| Compound | Symmetry | System | Functional | Remark | Acceptor ionization energy (-1/0) [eV] |
|---|---|---|---|---|---|
| Pr2(HPO3)3·H2O | P2_1/c | Mg(Pr) defect | ML-DD-RSH-CAM | further charges may be stable; 4f levels left out | 2.52 |
| BeCuP | Pnma | Ge(P) defect | ML-r2SCAN with HSE06 band edges | further charges may be stable | 0.00 |
| MnWO4 | C2/m | C(O) defect | ML-hybrid DFT (HSE06) | further charges may be stable | 1.75 |
| BaAg2GeS4 | P3_121 | V(Ag) defect | ML-DD-RSH-CAM | further charges may be stable | 0.20 |
| cubic Mg3P2 | - | Hg(Mg) defect | ML-hybrid DFT (HSE06) | further charges may be stable | 2.14 |
| PbCuO2 | P-3m1 | N(O) defect | ML-r2SCAN with HSE06 band edges | further charges may be stable | 1.03 |
| GaInO3 | C2/m | Cr(Ga) defect | ML-hybrid DFT (HSE06) | further charges may be stable | 3.47 |
| Ge2SiP3 | C2/m | N(P) defect | ML-r2SCAN+rVV10 with HSE06 band edges | further charges may be stable | 1.20 |
| NaIrIO6 | P4_2/mnm | N(O) defect | ML-r2SCAN with HSE06 band edges | further charges may be stable | 1.68 |
| Sr3GaN3 | P6_3/m | Pd(Ga) defect | ML-hybrid DFT (HSE06) | further charges may be stable | 1.34 |
| Nb2S9 | P-1 | H(i) defect | ML-hybrid DFT (HSE06) | further charges may be stable | 0.62 |
| SnBa(CO3)2 | Pmc2_1 | V(O) defect | ML-hybrid DFT (HSE06) | further charges may be stable | 4.10 |